Machine-learning estimates, not calculations

Task: estimate the estimated HSE06 result for a C atom occupying a Hf site next to Lu substituting for Hf in polar orthorhombic HfO2 (remark: shallow levels aren't counted).
Answer: (-5/-6) level measured from the valence band maximum 5.91 eV